Q: What does ML-r2SCAN give for LiCuIn2Te4 in I-4?
A: The electron effective mass along c is 0.151 m₀.

Task: estimate the ML-r2SCAN result for CaZrMg$_4$ in F$\bar{4}$3m.
Answer: spectral reflectance R(λ) at 650 nm 58.3 %